Machine-learning estimates, not calculations

Formula, Space group, System, Functional, Result
wurtzite GaN, P63mc, Ca on Ga's site next to interstitial N, ML-estimated HSE06, binding energy (positive if they attract) (Fermi level at the conduction band's bottom) -0.18 eV
InP (indium monophosphide), -, Y-Ta pair (YIn–TaIn), surrogate HSE06, binding energy (positive if they attract) (Fermi level at the conduction band's bottom) 0.06 eV
cubic zinc(II) sulfide, -, interstitial vanadium atom paired with a Li dopant on a Zn site, estimated HSE06, binding energy (positive if they attract) (Li_Zn(-1) + vanadium_i(+2) → Li_Zn–vanadium_i(+1)) 1.28 eV
2H-molybdenum(IV) sulfide, P6_3/mmc, O-Al pair (OS–AlMo), estimated HSE06, binding energy (positive if they attract) (Al_Mo(-1) + O_S(0) → Al_Mo–O_S(-1)) 0.41 eV
4H-SiC, P63mc, Bi on Si's site next to Sc on Si's site, ML-HSE06, binding energy (positive if they attract) (Bi_Si(+1) + Sc_Si(0) → Bi_Si–Sc_Si(+1)) 0.1 eV
diamond (carbon), -, H-P pair (H_i–P_C), surrogate HSE06, binding energy (positive if they attract) (P_C(+1) + H_i(+1) → P_C–H_i(+2)) -1.22 eV
β-gallia, -, P-In pair (PO–InGa), ML-HSE06, binding energy (positive if they attract) (In_Ga(0) + P_O(+5) → In_Ga–P_O(+5)) -0.28 eV
monoclinic hafnium dioxide, P2_1/c, Ti-Te pair (TiHf–TeO), ML-HSE06, binding energy (positive if they attract) (Te_O(+4) + Ti_Hf(0) → Te_O–Ti_Hf(+4)) 1.52 eV